Calculated results with some random noise added

4H-SiC [P63mc], Al on Si's site next to Cl on C's site
functional: approximate HSE
complex binding energy (neutral defects, > 0 is attractive): 3.75 eV

monoclinic HfO2 [No. 14], In–Lu complex (In_Hf–Lu_Hf)
functional: approximate HSE
remark: the host may rearrange around In_Hf–Lu_Hf(0)
complex binding energy (neutral defects, > 0 is attractive): 0.92 eV

diamond cubic Si [No. 227], Bi–vacancy pair (Bi_Si–Vac_Si)
functional: approximate HSE
remark: the host may rearrange around v_Si(-2)
complex binding energy (Bi_Si[+] + Vac_Si[2-] → (Bi_Si-Vac_Si)[-], > 0 is attractive): 2.33 eV